Surrogate-model predictions

The F_{O}–Ba_{Hf} complex in polar orthorhombic hafnium(IV) oxide (Pca21) was studied in ML-estimated HSE (remark: shallow levels aren't counted), where its (1+/1-) level's depth below the conduction band minimum equals 4.75 eV.
Within estimated HSE, the P_{O}–N_{O} complex in alpha-quartz silicon(IV) oxide (remark: shallow levels aren't counted) is found to have a (3+/2+) level's depth below the conduction band minimum of 7.34 eV.
The Ti_{C}–S_{C} complex in 4H-carborundum was studied in ML-predicted HSE (remark: shallow levels aren't counted), where its (0/1-) level's depth below the conduction band minimum equals 0.07 eV.